This document contains no calculations or measurements, only machine-learned estimates of what each named method would give. Some random noise has been added.

As for Ag_i-Zr_W in 2H-tungsten disulfide, the binding energy (positive if they attract) (between neutral defects) with surrogate DFT-HSE06 comes out at 1.3 eV.
In surrogate DFT-r2SCAN, the relaxed interfacial work of separation associated with a film of Ag(111) on Zr-terminated orthorhombic perovskite-structured CaZrO₃(010) with an amount of F equivalent to 0.92 ML at the interface (remark: not checked against measurements) is 1.2 J/m2.
Checked the surrogate DFT-r2SCAN interfacial dopant segregation energy for one Ag atom in an interstitial position at the interface of SiGe(001) with an overlayer of Yb₃Ge₅ (remark: an idealized interface) and got about -1.9 eV.
Entry for the a-Hf₀.₅Zr₀.₅O₁.₄₅N₀.₃₆/Si(001) interface with substitutional Sb on the Si site (remark: an idealized interface; a learned potential made the glass): surrogate DFT-r2SCAN segregation energy = -0.54 eV.
Checked the surrogate DFT-r2SCAN segregation energy (minimum dopant energy over interface sites minus its energy within the semiconductor) for substitutional Sb on the Si site where La₄Rh₃ (relaxed from COD 1541074) meets Si(111) (remark: an idealized interface) and got -1.3 eV.
The surrogate r²SCAN+rVV10 data give the separation energy per unit area (after relaxation, impurity kept on the side that minimizes the energy) for the W(110)/rhombohedral perovskite-structured LaAlO₃(112̄0) interface after the addition of 8.7e14 O atoms per square centimetre (remark: this method failed a lab check: a work of adhesion's change between two substrates) as 2.0 J/m2.
[surrogate DFT-HSE06] The pairing energy for neutral defects (positive if bound) for the F interstitial complexed with the Co interstitial (F_i–Co_i) in zinc blende Si0.5Ge0.5 (an ordered alloy) is 1.1 eV.
Surrogate DFT-HSE06 association energy for neutral pair from neutral constituents (isolated defects minus complex) for a complex of a Ga substitutional on Ge and interstitial Zr in zinc-blende SiGe (F-43m, cubic, an ordered alloy): 1.7 eV.
Surrogate DFT-HSE06 | a vacancy–Zr defect pair (V_Ga–Zr_In) in monoclinic ZnGaInO₄ (P2/m, modeled as an ordered alloy) | pairing energy (positive means attraction) for neutral defects | 2.8 eV
Our surrogate r²SCAN+rVV10 estimate of the relaxed adhesion energy (work per area to split the interface, minimized over which surface keeps the impurity) for a layer of Sn(100) on a substrate of CuAl2-structured Mo₂B(101) with Mn at a dose of 5.8e14 cm^-2 sandwiched between them (remark: this method has passed no lab check, and failed one on pairs that react) is about 3.2 J/m2.
What does surrogate DFT-HSE06 give for the complex binding energy (neutral defects, > 0 is attractive) of Br on Se's site next to interstitial Sc in 2H-WSe2 (P63/mmc)? 0.2 eV.
Within surrogate DFT-HSE06, the total neutral-cluster binding energy for a monovacancy with two Sn and two Ga substituted in its first shell in diamond cubic Si (Fd-3m) comes to 4.7 eV.
Going by surrogate r²SCAN+rVV10, the interfacial work of separation (both surfaces relaxed, impurity retained by the one that binds it more strongly) for an overlayer of Ag(111) on W5Si3-structured Mo₅Si₃(101) with 1.3e15 atoms/cm² of S at the buried interface (remark: this method has passed no lab check, and failed one on pairs that react) should be 0.8 J/m2.
